Values estimated by a neural network for known or invented materials.

Crystal & Space group & Case & Theory & Remark & Result \\
\hline
W & - & tellurium dissolved at low concentration & ML-r²SCAN & - & enthalpy of dissolution of the solute from its elemental form 3.34 eV \\
melt-quenched amorphous Ni$_{44}$W$_{43}$P$_{13}$ & - & - & ML-r²SCAN & a learned potential made the glass; the modulus is about 15% above a fully relaxed glass's & tensile modulus 188 GPa \\
cubic ScAuSn & F$\bar{4}$3m & Sb$_{\mathrm{Sn}}$ center & ML-HSE06 & further charges may be stable & (0/−) CTL above the VBM 0.50 eV \\
monolayer Bi2Se3 on Zn(0001) & - & - & ML-r²SCAN+rVV10 & - & work per unit area to rigidly separate the interface 0.45 J m-2 \\